Crystal & Symmetry & Theory & Result \\
\hline
Ra$_2$CsMo$_3$F$_{12}$ & R$\bar{3}$m, No. 166 & ML-r²SCAN+U shifted to the HSE06 gap & real part of the refractive index for E ∥ c at 589 nm 1.63 \\
Ti6Co5 & Cmmm & ML-r2SCAN & degree of transport spin polarisation 32 % \\